At the ML model of a dielectric-dependent hybrid+SOC level, KSbO3/SrHf0.5Ti0.5O3 on KNbO3(001) (remark: this method failed a lab check) shows an electron barrier from the first layer into the second of 3.66 eV.

At the ML-r²SCAN level, Ca₂NbVMoO₁₀ in Pmmn shows a static dielectric constant of 12.3.